Surrogate-model predictions

4H-SiC, substitutional Se impurity at the C site neighboring a vanadium interstitial defect by ML-predicted HSE (remark: shallow levels aren't counted) -> (1+/0) level relative to the valence band maximum 2.73 eV